Learned estimates of DFT results.

ML-r2SCAN+rVV10 run on PdCo2 (I4/mmm) finished: total magnetic moment per atom = 1.393 μB per atom
ML-HSE run on WMgSr2N4 (Pmn21) finished: index of refraction = 2.14
ML-r2SCAN + SOC run on Tl2FrRb3H6 (P-3m1) finished: spin-splitting parameter α of the valence band = 0.0000 eV Å
ML-r²SCAN run on ZnTi3TaZr5C6 (C2) finished: cohesive energy of the solid = 6.93 eV/atom